Estimates for ideal, clean interfaces

Compound; Functional; Remark; Work of separation W_sep [J/m2]
Fm-3m Pt(110) on P42/mnm RuO2(110); ML-estimated r2SCAN+rVV10; -; 1.96
Cmcm NiB(110) on Pm-3m CoAl(100); ML-estimated r2SCAN+rVV10; -; 4.98
tetragonal YSi2(103)/CuAu3(111) junction; ML-estimated r2SCAN+rVV10; -; 2.11
Ta2AlC(0001)/IrO2(100) junction; ML-estimated r2SCAN+rVV10; -; 5.51
AuZn(111)/BaF2(111) junction; ML-estimated r2SCAN+rVV10; this method failed a lab check: work of separation; 0.86
AgI(110)/Ag2SiS3(001) junction; ML-estimated r2SCAN+rVV10; -; 0.22
CaAg(010)/Ba2NF(01-12) junction; ML-estimated r2SCAN+rVV10; this method failed a lab check: work of separation; 0.68
ZrSi(111)/MgAl2Se4(0001) junction; ML-estimated r2SCAN+rVV10; this method failed a lab check: work of separation; 0.42
Pm-3m SmRh(111) on Pm-3m Sc3InN(111); ML-estimated r2SCAN+rVV10; -; 3.05
HfTe3(001)/Co2FeAl(110) junction; ML-estimated r2SCAN+rVV10; -; 1.82
ScPt3(100)/KMgF3(100) junction; ML-estimated r2SCAN+rVV10; this method failed a lab check: work of separation; 1.04
TiB(210)/Ti2AlN(10-10) junction; ML-estimated r2SCAN+rVV10; -; 2.22